Approximate values from a learned model for possibly hypothetical materials.

Q: What does ML-r2SCAN meta-GGA give for Sc6SbAs3P2 in C2/m?
A: The plasma frequency ωp is 2.48 eV.

Q: What does ML-r2SCAN with hybrid band edges give for an amorphous Nd0.7Dy0.3O1.5 gate dielectric on Si3Ge (remark: a learned potential made the glass; this method failed a lab check; 4f levels left out)?
A: The conduction band offset (Nd0.7Dy0.3O1.5 relative to Si3Ge) is 1.83 eV.

Task: estimate the ML-r2SCAN meta-GGA result for Ta2NbFe3Ni3 in Imma.
Answer: intrinsic resistivity at 300 K 51 μΩ-cm

Task: estimate the ML-r2SCAN+rVV10 result for the NiSi2(111)–1L ZrS3 interface.
Answer: energy per unit area to separate the interface into unrelaxed slabs 0.37 J/m2